Neural-network predictions for possibly hypothetical materials.

1. LaNaO2 [P63/mmc, no. 194]: ML-r²SCAN hole mass 3.08 m_e
2. Rb6NiI6Br2 [R-3]: ML-r²SCAN+U+rVV10 hole mass 7.1 m_e